Surrogate-model predictions

Cu$_3$Au(111)/copper(100) was studied in ML-estimated r²SCAN+rVV10, where its work of separation equals 3.12 J/m^2.

erbium(0001)/Fe$_3$Al$_2$Si$_4$(001) was studied in ML-estimated r²SCAN+rVV10, where its work of separation equals 3.88 J/m^2.

AlGaAs$_2$(001) [zincblende (100)]/SrZnF$_4$(001) was studied in ML-estimated r²SCAN+rVV10, where its work of separation equals 0.93 J/m^2.

Within ML-estimated r²SCAN+rVV10, Fm-3m Pt(111) on P-6m2 LiPd(10-11) is found to have a work of separation of 3.48 J/m^2.

V$_3$S(100)/PtSn$_2$(110) was studied in ML-estimated r²SCAN+rVV10, where its work of separation equals 2.28 J/m^2.

Within ML-estimated r²SCAN+rVV10, Zr(0001) on VB(101) (CrB structure) (remark: this method has passed no lab check, and failed one on pairs that react) is found to have a work of separation of 4.25 J/m^2.

sodium bifluoride (01$\bar{1}$2)/magnesium cyanamide (01$\bar{1}$2) was studied in ML-estimated r²SCAN+rVV10, where its work of separation equals 0.89 J/m^2.

Pm-3n Nb3Pt(110) on P-62m Yb3Si5(10-11) was studied in ML-estimated r²SCAN+rVV10, where its work of separation equals 3.68 J/m^2.

Ti$_5$Si$_4$(001)/FeCo(110) was studied in ML-estimated r²SCAN+rVV10, where its work of separation equals 3.81 J/m^2.

Within ML-estimated r²SCAN+rVV10, boron arsenide (110)/silver phosphate (110) is found to have a work of separation of 1.34 J/m^2.

I4/mmm Pt2Si(100) on P42/mnm MgH2(110) was studied in ML-estimated r²SCAN+rVV10 (remark: this method failed a lab check: work of separation), where its work of separation equals 1.39 J/m^2.

Fm-3m Cu(100) on I4/mmm NbGa3(001) was studied in ML-estimated r²SCAN+rVV10, where its work of separation equals 2.94 J/m^2.

Within ML-estimated r²SCAN+rVV10, P-6m2 LiPd(0001) on P42/mnm FeF2(101) (remark: this method failed a lab check: work of separation) is found to have a work of separation of 2.54 J/m^2.

Within ML-estimated r²SCAN+rVV10, LaCu$_2$(10$\bar{1}$1)/Ir$_2$Si(100) is found to have a work of separation of 3.48 J/m^2.

R-3m Bi(0001) on Fd-3m Pd13Te3(111) was studied in ML-estimated r²SCAN+rVV10, where its work of separation equals 1.65 J/m^2.

Within ML-estimated r²SCAN+rVV10, Nb$_2$AlC(0001)/lead sulfide (111) (remark: this method failed a lab check: work of separation) is found to have a work of separation of 2.44 J/m^2.